ML-DFT-r2SCAN gives Zr4SnC2S [P-6m2] a bulk modulus K of 151 GPa.
ML-r2SCAN+rVV10 predicts that the point defect V_Na⁰ in AgCeCl₆Na [P3̄1c] (Na-rich) has an E_f of 4.44 eV.
ML-r2SCAN with HSE06 band edges predicts that the point defect S_P in MgP₂ [P4₃2₁2] (remark: further charges may be stable) has a (-/0) level relative to the valence band maximum of 1.58 eV.
ML-r2SCAN+rVV10 gives hexagonal Sr(101̄0) deposited on hexagonal Ti₃Se₄(112̄0) (remark: this method failed a lab check) a separation work of 1.38 J/m2.
ML-DFT-HSE06 predicts that C8H7CuO2S [Pc] has a predicted band gap Eg of 2.73 eV.
ML-DFT (LDA) predicts that C₁₆WZr₇ [Immm] has a rigidity modulus of 158 GPa.
ML-DFT-r2SCAN gives CoMg₄Pd₂Y₃ [P4̄m2] an unscreened plasma frequency of 2.89 eV.
ML-r2SCAN+rVV10 predicts that AlCa₂H₇ [C2/c] has a bulk modulus K of 48.2 GPa.
ML-DFT-HSE06 predicts that C8H11Cl2OPtSe [P-1] has a predicted band gap Eg of 3.22 eV.
an ML model of the study of adsorption in HSE06 (starting from r2SCAN+rVV10's structures) gives a (001)-oriented BrCsK₈ surface [I4/mmm] an Ead of O using HSE06 of -0.34 eV.
ML-RPBE gives the (114) surface of SnMn2Al5 [I4/mmm] an adsorption energy of CH₃ calculated with the RPBE functional of 0.78 eV.
ML-r2SCAN with HSE06's shift gives amorphous Al₂O₃-ZrO₂-SiO₂ (molar ratio 29:50.3:20.6) (remark: a learned potential made the glass; this method failed a lab check) a predicted optical band gap (Tauc) of 5.50 eV.